crystal, symmetry, functional, result
Cr₂Ni₅Ir, #38, ML-r2SCAN, spin polarization of the current 13 %
C₂₀H₂₂I₂N₂O₂, #2, ML-r2SCAN + SOC, spin-splitting strength α in the conduction band 0.000 eV Å
Ag₂ZnBr₂N₂, #64, ML-r2SCAN + SOC, CB spin splitting 0 meV
Er₂FeIr₃, #194, ML-r2SCAN, density of states at the Fermi level 0.59 per eV per atom
BaSr₂MoN₄, #31, ML-r2SCAN shifted to the HSE06 gap, estimated absorption onset relative to the band gap 0.26 eV
RbAuCoO₂, #113, ML-r2SCAN+U, magnetic polarization J 0.00 T
RuNi3, P42/mnm, ML-r2SCAN, bulk modulus −V(∂P/∂V) 247 GPa
"orthorhombic LaOS(110) on top of hexagonal Li₃P(0001), lattice match 3", -, ML-r2SCAN+rVV10, minimum atom–atom distance between film and substrate 1.9 Å
Sr₃HfGe₂O₉, #166, ML-r2SCAN, magnetic moment 0.00 μ_B/atom
Ba₂Hf₅TaIn₈Rh₆, #12, ML-r2SCAN, energy of cohesion 5.0 eV/atom
BaSrMnZn₂As₂O₂, #107, ML-r2SCAN, magnetic moment 0.00 μ_B/atom
MgAg₂Au₂, #12, ML-r2SCAN, N(EF) including spin-orbit coupling 0.27 per eV per atom